Estimated by a model fitted to DFT

compound, space group, system, method, remark, result
monoclinic HfO2, P21/c, (Fe_i–C_O) defect complex, ML-HSE, -, E_b (isolated defects minus complex) for C_O^{3+} + Fe_i^{+} -> (C_O–Fe_i)^{4+} 0.34 eV
SiC, P63mc, "zirconium interstitial migration, 4H, 2+ charge state", estimated HSE, -, migration barrier 2.36 eV
GaN, -, (Ta_Ga–Nb_Ga) defect complex, ML-predicted HSE, -, E_b (isolated defects minus complex) for Nb_Ga^{+} + Ta_Ga^{2+} -> (Nb_Ga–Ta_Ga)^{3+} -0.68 eV
monoclinic ZrO2, P21/c, Ta on Zr's site next to Zr on O's site, estimated HSE, -, E_b (isolated defects minus complex) for Ta_Zr^{+} + Zr_O^{6+} -> (Ta_Zr–Zr_O)^{7+} -0.75 eV
alpha-quartz SiO2, -, (V_Si–Fe_Si) defect complex, surrogate HSE, shallow levels aren't counted, (-/2-) double acceptor level above the valence band 4.2 eV
alpha-Al2O3, R-3c, Na on Al's site next to interstitial F, surrogate HSE, -, E_b (isolated defects minus complex) for Na_Al^{0} + F_i^{+} -> (Na_Al–F_i)^{+} 1.45 eV
Si, -, (Na_i–Sb_Si) defect complex, ML-predicted HSE, shallow levels aren't counted, (2+/0) transition level above the valence band 0.98 eV